Formula & Method & Hole barrier from SrMg$_{2}$Bi$_{2}$ into MoSe$_{2}$ [eV] \\
\hline
SrMg$_{2}$Bi$_{2}$(10$\bar{1}$1)/MoSe$_{2}$(0001) heterointerface & ML-r2SCAN+rVV10 with HSE06 band edges & 1.5 \\